# Machine-learning estimates (not calculations)

With ML-HSE06 hybrid DFT, we obtain for amorphous Si₀.₀₇As₀.₀₉Sb₀.₀₉Se₀.₇₅ (remark: a learned potential made the glass) an estimated electronic gap not counting tail states of 2.0 eV.
Calculations on amorphous Ge13Sb7Ga69S11 with ML-HSE06 hybrid DFT (remark: a learned potential made the glass) yield an estimated electronic gap not counting tail states of 1.8 eV.